Estimates for ideal, clean interfaces

| Compound | Theory | Remark | Separation work [J m⁻²] |
|---|---|---|---|
| MoO<sub>3</sub> (100)/DyNiSb (110) interface | ML-r²SCAN+rVV10 | - | 1.93 |
| R-3m KSmS2(0001) on Fd-3m ZnAl2S4(111) | ML-r²SCAN+rVV10 | - | 0.92 |
| P63/mmc C(0001) on C2/m CuAl(10-1) | ML-r²SCAN+rVV10 | - | 0.37 |
| Nb<sub>4</sub>O<sub>5</sub> (101)/SrWO<sub>4</sub> (101) interface | ML-r²SCAN+rVV10 | this method failed a lab check: work of separation | 1.47 |
| I4/mcm SrS2(112) on Pm-3m BaZrO3(100) | ML-r²SCAN+rVV10 | - | 1.06 |
| LaCu<sub>2</sub> (10-10)/K (110) interface | ML-r²SCAN+rVV10 | - | 0.97 |
| Li<sub>3</sub>NbO<sub>4</sub> (100)/SrNiF<sub>6</sub> (11-20) interface | ML-r²SCAN+rVV10 | - | 0.68 |
| Fm-3m ThN(100) on R32 Ni3Se2(10-11) | ML-r²SCAN+rVV10 | - | 2.04 |
| Fm-3m Ni(110) on Fm-3m RbI(110) | ML-r²SCAN+rVV10 | this method failed a lab check: work of separation | 0.63 |
| Ti (10-11)/ScNiSb (110) interface | ML-r²SCAN+rVV10 | this method failed a lab check: work of separation | 2.9 |
| KZnF<sub>3</sub> (100)/SrMg<sub>2</sub>Sb<sub>2</sub> (0001) interface | ML-r²SCAN+rVV10 | - | 1.22 |
| bcc W (110)/AlGaN<sub>2</sub> (100) [wurtzite (11-20)] interface | ML-r²SCAN+rVV10 | this method failed a lab check: work of separation | 3.01 |